Estimates, from a fitted model

Columns: ML-estimated band gap energy [eV]; ML-estimated enthalpy of formation from the elements [eV atom⁻¹]; ML-estimated volume per atom [Å³]
CrCl₂.₂O₀.₈ = 1.56 -1.47 19.67
Ba3Sb2F12 = 5.55 -3.37 17.43
Ag₃TiNaTe₄ = 1.32 -0.48 29.8
Cd₂SbN₃ (space group P6₃mc, no. 186) = 1.06 0.21 15.45
LiNb3Sb4Pb6O21 = 3.11 -1.88 15.28
InAg₁.₇₅Bi₀.₂₃Sb₅.₅₂Se₁₁ = 0.89 -0.27 26.2
Gd₂CaTe₄ = 1.39 -1.65 33.6
ZnCaBaAs₂ = 1.10 -1.08 26.6